Surrogate-model predictions for known or invented materials:

crystalline MoC on amorphous Al2O3 with 4.5 O/nm² between them; ML-r²SCAN (remark: a learned potential made the glass; this method failed a lab check); EWF: 4.53 eV
Ni3Zr/a-HfO2 interface, with 4.5 interfacial O atoms per nm²; ML-r²SCAN (remark: a learned potential made the glass; this method failed a lab check); EWF: 4.21 eV
AuGa/a-Al2O3 interface, with 2 interfacial O atoms per nm²; ML-r²SCAN (remark: a learned potential made the glass; this method failed a lab check); EWF: 4.70 eV
largely disordered MgZn/a-ZrO2 interface, with 4.5 interfacial O atoms per nm²; ML-r²SCAN (remark: a learned potential made the glass; this method failed a lab check); EWF: 3.54 eV
Pt3Cr/a-HfO2 interface, with 2 interfacial O atoms per nm²; ML-r²SCAN (remark: a learned potential made the glass; this method failed a lab check); EWF: 5.10 eV
crystalline Ta3Mo/a-ZrO2 interface; ML-r²SCAN (remark: a learned potential made the glass; this method failed a lab check); EWF: 3.72 eV
crystalline HfTaC2 on amorphous Al2O3 with 2 O/nm² between them; ML-r²SCAN (remark: a learned potential made the glass; this method failed a lab check); EWF: 5.27 eV
crystalline TiPt/a-Al2O3 interface, with 2 interfacial O atoms per nm²; ML-r²SCAN (remark: a learned potential made the glass; this method failed a lab check); EWF: 4.26 eV
AlGa on amorphous SiO2; ML-r²SCAN (remark: a learned potential made the glass; this method failed a lab check); EWF: 4.06 eV
AuCo on amorphous HfO2 with 4.5 O/nm² between them; ML-r²SCAN (remark: a learned potential made the glass; this method failed a lab check); EWF: 5.55 eV
W3Co/a-SiO2 interface; ML-r²SCAN (remark: a learned potential made the glass; this method failed a lab check); EWF: 4.22 eV
crystalline W3Nb/a-HfSiO4 interface, with 4.5 interfacial O atoms per nm²; ML-r²SCAN (remark: a learned potential made the glass; this method failed a lab check); EWF: 4.47 eV